These calculated values have been blurred a little, so none is exact

Compound & System & Functional & Remark & E_C − ε(+5/+3) [eV] \\
\hline
m-HfO2 & substitutional S on the O site next to the Y-on-Hf substitution & approximate HSE06 & the host may rearrange around S_O–Y_Hf(+5); S_O–Y_Hf(+5) may not be converged; a level of S_O–Y_Hf may be missing & 4.52 \\